# Predictions of a model fitted to DFT for known or invented materials

Within ML-r²SCAN, Ta3Mg4Si4 in Immm, orthorhombic is found to have a total solar absorptance of an opaque surface of 48 %.
Sc8SiS3 in R-3m, rhombohedral was studied in ML-r²SCAN, where its total solar absorptance of an opaque surface equals 50 %.